According to ML-r2SCAN meta-GGA, monoclinic ordered La₃PSe₁.₅S₀.₅ (C2/m) has an E_form of -2.21 eV per atom.

At the ML-HSE06 hybrid DFT level, hexagonal W₅S₂N₆ (P6₃/mmc) shows an E_form of -0.52 eV per atom.

At the ML-r2SCAN meta-GGA level, monoclinic LiMgZnGaS₄ (Cm) shows an E_form of -1.23 eV per atom.

According to ML-r²SCAN+rVV10, orthorhombic Ag₂SiS₃ (Imm2) has an E_form of -0.40 eV per atom.

At the ML-r2SCAN meta-GGA level, orthorhombic CaCoTl₂ (Cmcm) shows an E_form of -0.07 eV per atom.

According to ML-GGA-PBEsol, rhombohedral YTaC₂ (R3̄m) has an E_form of -0.58 eV per atom.

At the ML-r2SCAN meta-GGA level, HfGe (Fm-3m) shows an E_form of -0.65 eV per atom.

At the ML-HSEsol level, InGaSe3 (Cc) shows an E_form of -0.67 eV per atom.

According to ML-r2SCAN meta-GGA, triclinic SbC₃O₈ (P1̄) has an E_form of -1.25 eV per atom.

At the ML-r2SCAN meta-GGA level, rhombohedral VPtNi₄ (R3̄) shows an E_form of -0.20 eV per atom.

At the ML-r2SCAN meta-GGA level, orthorhombic Y₃Sc₂Ga₄Fe₂Au (Cmmm) shows an E_form of -0.53 eV per atom.

According to ML-r2SCAN meta-GGA, monoclinic RbScBaO₄ (Pm) has an E_form of -2.55 eV per atom.